Estimated by a model fitted to DFT

{"compound": "P63/mmc Zn(0001) on F-43m BeTe(110)", "method": "ML-predicted r2SCAN+rVV10", "remark": "this method failed a lab check: work of separation", "work per unit area to separate the interface into two free surfaces [J/m2]": 0.29}
{"compound": "Pmmn Cu3Al(001) on P21/c TaON(100)", "method": "ML-predicted r2SCAN+rVV10", "remark": "this method failed a lab check: work of separation", "work per unit area to separate the interface into two free surfaces [J/m2]": 1.4}
{"compound": "Ge(100)/NaInSe2(10-14) junction", "method": "ML-predicted r2SCAN+rVV10", "work per unit area to separate the interface into two free surfaces [J/m2]": 0.75}
{"compound": "ThNi2(0001)/tetragonal PbTiO3(100) junction", "method": "ML-predicted r2SCAN+rVV10", "remark": "this method failed a lab check: work of separation", "work per unit area to separate the interface into two free surfaces [J/m2]": 2.53}
{"compound": "Sb(0001) bonded to rutile-type IrO2(110)", "method": "ML-predicted r2SCAN+rVV10", "remark": "this method has passed no lab check, and failed one on pairs that react", "reversible work per unit area to separate the interface into two free surfaces [J/m2]": 1.23}
{"compound": "Ti(10-10)/ZrGeO4(001) junction", "method": "ML-predicted r2SCAN+rVV10", "remark": "this method failed a lab check: work of separation", "work per unit area to separate the interface into two free surfaces [J/m2]": 3.19}
{"compound": "Fddd SrN6(011) on F-43m LiZnN(110)", "method": "ML-predicted r2SCAN+rVV10", "work per unit area to separate the interface into two free surfaces [J/m2]": 0.6}
{"compound": "Y4C5(010)/Ti5Si3(0001) junction", "method": "ML-predicted r2SCAN+rVV10", "work per unit area to separate the interface into two free surfaces [J/m2]": 3.9}
{"compound": "AgMg(110) bonded to CrB-type NbB(111)", "method": "ML-predicted r2SCAN+rVV10", "remark": "this method has passed no lab check, and failed one on pairs that react", "reversible work per unit area to separate the interface into two free surfaces [J/m2]": 2.62}
{"compound": "ZrRu(111)/K2Pt(111) junction", "method": "ML-predicted r2SCAN+rVV10", "remark": "this method failed a lab check: work of separation", "work per unit area to separate the interface into two free surfaces [J/m2]": 1.86}
{"compound": "V2C(010)/MoSe2(0001) junction", "method": "ML-predicted r2SCAN+rVV10", "remark": "this method failed a lab check: work of separation", "work per unit area to separate the interface into two free surfaces [J/m2]": 1.33}
{"compound": "Al2TiO5(010)/CsF(110) junction", "method": "ML-predicted r2SCAN+rVV10", "work per unit area to separate the interface into two free surfaces [J/m2]": 0.98}
{"compound": "LaNi2(110)/V8N(100) junction", "method": "ML-predicted r2SCAN+rVV10", "work per unit area to separate the interface into two free surfaces [J/m2]": 3.69}
{"compound": "zinc-blende BN(111)A/SrSb2O6(11-20) junction", "method": "ML-predicted r2SCAN+rVV10", "work per unit area to separate the interface into two free surfaces [J/m2]": 2.75}
{"compound": "Ir(110)/cubic ZnS(111)A junction", "method": "ML-predicted r2SCAN+rVV10", "remark": "this method failed a lab check: work of separation", "work per unit area to separate the interface into two free surfaces [J/m2]": 1.98}
{"compound": "P63/mmc Tm(10-11) on F-43m ZrCoBi(110)", "method": "ML-predicted r2SCAN+rVV10", "remark": "this method failed a lab check: work of separation", "work per unit area to separate the interface into two free surfaces [J/m2]": 2.68}
{"compound": "TaTe4(110)/Ca3SiO(100) junction", "method": "ML-predicted r2SCAN+rVV10", "remark": "this method failed a lab check: work of separation", "work per unit area to separate the interface into two free surfaces [J/m2]": 1.46}
{"compound": "Pnma NiSi(001) on P6/mmm YCu5(0001)", "method": "ML-predicted r2SCAN+rVV10", "work per unit area to separate the interface into two free surfaces [J/m2]": 3.2}
{"compound": "Nb3S4(10-10)/ZnAs(010) junction", "method": "ML-predicted r2SCAN+rVV10", "remark": "this method failed a lab check: work of separation", "work per unit area to separate the interface into two free surfaces [J/m2]": 1.33}
{"compound": "Mo(100)/Cu2HgSiSe4(010) junction", "method": "ML-predicted r2SCAN+rVV10", "remark": "this method failed a lab check: work of separation", "work per unit area to separate the interface into two free surfaces [J/m2]": 2.9}
{"compound": "Ti5Si4(100)/Ta(100) junction", "method": "ML-predicted r2SCAN+rVV10", "work per unit area to separate the interface into two free surfaces [J/m2]": 4.21}
{"compound": "Ni3Sn4(100)/CoB(210) junction", "method": "ML-predicted r2SCAN+rVV10", "work per unit area to separate the interface into two free surfaces [J/m2]": 3.09}
{"compound": "Hf(0001) on AlN(10−10) (wurtzite structure)", "method": "ML-predicted r2SCAN+rVV10", "remark": "this method failed its lab check", "reversible work per unit area to separate the interface into two free surfaces [J/m2]": 2.84}
{"compound": "P63/mmc Hf2S(10-12) on Pnma Ni3B(001)", "method": "ML-predicted r2SCAN+rVV10", "work per unit area to separate the interface into two free surfaces [J/m2]": 4.46}